Machine-learning estimates, not calculations

Calculations on cubic Ca (111) deposited on hexagonal CuS (0001) with surrogate r2SCAN+rVV10 yield a work of interfacial separation of 4.5 J m⁻².

Calculations on hexagonal WN (10-10) deposited on antifluorite Ir<sub>2</sub>P (111) with surrogate r2SCAN+rVV10 yield a work of interfacial separation of 2.1 J m⁻².

Calculations on tetragonal TaO<sub>2</sub> (100) deposited on rhombohedral Cs<sub>2</sub>O (0001) with surrogate r2SCAN+rVV10 (remark: this method failed a lab check: work of separation) yield a work of interfacial separation of 0.6 J m⁻².

Calculations on orthorhombic Cu<sub>2</sub>SnTe<sub>3</sub> (010) deposited on cubic FeSi (110) with surrogate r2SCAN+rVV10 (remark: this method failed a lab check: work of separation) yield a work of interfacial separation of 1.98 J m⁻².

With surrogate r2SCAN+rVV10, we obtain for hexagonal Ru (10-10) deposited on cubic YZn (111) a work of interfacial separation of 3.82 J m⁻².

Calculations on monoclinic Pt<sub>3</sub>Si (11-1) deposited on cubic SiGe (110) with surrogate r2SCAN+rVV10 (remark: this method failed a lab check: work of separation) yield a work of interfacial separation of 2.94 J m⁻².

Calculations on WC-type ZrTe (10-11) deposited on orthorhombic PdSi (011) with surrogate r2SCAN+rVV10 yield a work of interfacial separation of 2.43 J m⁻².

With surrogate r2SCAN+rVV10, we obtain for antifluorite Rh<sub>2</sub>P (100) deposited on hexagonal SrPd<sub>5</sub> (0001) a work of interfacial separation of 3.53 J m⁻².